formula & symmetry & theory & result \\
\hline
Rb₄MgMo₃O₁₂ & Im3̄m & ML-r2SCAN+U & predicted E_g (with SOC) 4.13 eV \\
Ta₅FeB₁₈ & Imma & ML-r2SCAN meta-GGA & electronic DOS g(E_F) 0.209 per eV per atom \\